Estimates, from a fitted model

Columns: ML-estimated bulk modulus [gigapascals]; ML-estimated shear modulus [GPa]
AgCuMgSn<sub>2</sub>Yb, 66, 33.2
LuSi<sub>6</sub> (lutetium silicide), 98, 59
GeS<sub>0.97</sub>Se<sub>0.03</sub>, 36.3, 22.1
HfTi<sub>2</sub> intermetallic, 103, 44.4
SmYO<sub>3</sub> (samarium yttrium oxide), 150, 73
Al<sub>2.4</sub>Ti<sub>0.6</sub>O<sub>4</sub> (aluminum titanium oxide), 161, 72
SiN<sub>1.68</sub>Nb<sub>0.32</sub>, 201, 116
R-3c CdC0.96Pt0.04O3, 103, 35.2
Mn3Au, 88, 53
Ti2CSe, 172, 108
Dy<sub>2</sub>Zr<sub>2</sub>O<sub>7</sub> (dysprosium zirconium oxide), 169, 92
SrIrSi<sub>3</sub> (strontium iridium silicide), 109, 53
KBa<sub>2</sub>ScS<sub>4</sub> (potassium barium scandium sulfide), 44.4, 25.7
Nb<sub>0.03</sub>P<sub>0.97</sub> (niobium phosphide), 23.9, 21.7
CaMgH<sub>4</sub> (calcium magnesium hydride), 48.3, 34.5
Zn<sub>3</sub>Al<sub>2</sub>Si<sub>6</sub>O<sub>18</sub>, 145, 59
RbPS3, 12.2, 6.5
Bi<sub>2</sub>Ir<sub>4</sub>O<sub>9</sub> (bismuth iridium oxide), 177, 63
CaMn<sub>3</sub>Ir<sub>4</sub>O<sub>12</sub> (calcium manganese iridium oxide), 206, 68
NaY(ZrO<sub>3</sub>)<sub>2</sub>, 145, 81
YbB2C2, 131, 97
CaCl<sub>7</sub>Mg<sub>2</sub>Na, 27.6, 12.4
ZrF<sub>0.05</sub>N<sub>0.95</sub>, 229, 151
Rb2LaNb2BrO7, 57, 35.6